These calculated values have been blurred a little, so none is exact

[approximate HSE06] alpha-Al2O3 [R-3c], Ge-on-Al substitution adjacent to the Hf-on-Al substitution: binding energy for all-neutral constituents = 2.79 eV
[approximate HSE06] 3C-SiC, nearest-neighbour configuration of C substituting for Si and a single N atom replacing C: binding energy (positive if they attract) (C_Si(0) + N_C(+1) → C_Si–N_C(+1)) = 0.12 eV
[approximate HSE06] monoclinic ZrO2 [P21/c], O vacancy paired with the O vacancy: thermodynamic +1/0 level above the valence band = 4.25 eV
[approximate HSE06] monoclinic HfO2, In on the Hf sublattice and Ta at a site normally held by Hf on neighbouring sites: binding energy at E_F = mid-gap = 0.79 eV
[approximate r2SCAN] BN, interstitial K, q = +1, hexagonal: diffusion barrier (within the (0 0 1) plane) = 0.37 eV
[approximate HSE06] silicon, aluminum at a silicon site next to indium substituting for silicon: thermodynamic charge transition level (-1/-2) from the valence band = 1.14 eV
[approximate HSE06] InGaZnO4 [P2/m], N_O-Zn_Ga complex, an ordered alloy (remark: N_O–Zn_Ga(+3) may not be converged; the host may rearrange around N_O–Zn_Ga(+2)): +3/+2 level, VBM-referenced = 1.79 eV
[approximate HSE06] α-quartz SiO2, nearest-neighbour configuration of substitutional Hf on the Si site and one K atom in an interstitial position (remark: the host may rearrange around Hf_Si–K_i(-1)): transition level for +1/-1 relative to the VBM = 6.6 eV
[approximate HSE06] wurtzite GaN, single C atom replacing Ga and F at a site normally held by N side by side (remark: the host may rearrange around C_Ga–F_N(-1); at or just beyond a band edge in HSE06): 0/-1 ionization level above the VBM = 3.23 eV